Estimated by a model fitted to DFT

At the ML-r²SCAN+rVV10 level, TmTl (111) on Th3P4 (110) (remark: this method failed a lab check: work of separation) shows a work of separation of 2.01 J m⁻².

According to ML-r²SCAN+rVV10, SrMg2Bi2 (0001) on Rb2Se (111) has a work of separation of 0.49 J m⁻².

At the ML-r²SCAN+rVV10 level, the RuAl (110)–Ta-terminated ε-Fe2N-structured Ta2N (0001) interface (remark: this method has passed no lab check, and failed one on pairs that react) shows a work of separation of 5.44 J m⁻².

According to ML-r²SCAN+rVV10, TiGe2 (010) on YbPd (111) has a work of separation of 2.92 J m⁻².

According to ML-r²SCAN+rVV10, ZrSiS (001) on BaO (100) (remark: this method failed a lab check: work of separation) has a work of separation of 0.51 J m⁻².

According to ML-r²SCAN+rVV10, V8N (100) on BaSe3 (101) (remark: this method failed a lab check: work of separation) has a work of separation of 3.56 J m⁻².

At the ML-r²SCAN+rVV10 level, GaO2H (100) on SrS (100) shows a work of separation of 0.56 J m⁻².

According to ML-r²SCAN+rVV10, I4/m Zr5Te4(110) on C2/m HgCdO2(11-1) (remark: this method failed a lab check: work of separation) has a work of separation of 1.75 J m⁻².

According to ML-r²SCAN+rVV10, the TiAl (101)–δ-MoN-structured MoN (10−11) interface (remark: this method has passed no lab check, and failed one on pairs that react) has a work of separation of 3.92 J m⁻².

At the ML-r²SCAN+rVV10 level, Sr (0001) on Pd2B (010) shows a work of separation of 2.3 J m⁻².

At the ML-r²SCAN+rVV10 level, I4/mcm Nb5Si3(110) on Pm-3m MgAg(100) shows a work of separation of 2.59 J m⁻².

According to ML-r²SCAN+rVV10, Pa (110) on Si (100) (remark: this method failed a lab check: work of separation) has a work of separation of 3.24 J m⁻².

According to ML-r²SCAN+rVV10, CuAl2 (110) on fcc Co (110) has a work of separation of 4.04 J m⁻².

At the ML-r²SCAN+rVV10 level, Au (110) on MgAg (111) shows a work of separation of 3.06 J m⁻².

At the ML-r²SCAN+rVV10 level, Ti6O (0001) on Cu3Au (111) shows a work of separation of 4.02 J m⁻².

At the ML-r²SCAN+rVV10 level, LaB6 (111) on LaSe (100) shows a work of separation of 1.17 J m⁻².